Surrogate-model predictions

formula & functional & remark & W_sep [J/m²] \\
\hline
Pbcn Mo2C(111) on Im-3m W(100) & ML-r2SCAN+rVV10 & - & 5.9 \\
Pm-3m LaPd3(111) on Pn-3m Cu2O(111) & ML-r2SCAN+rVV10 & this method failed a lab check: work of separation & 2.45 \\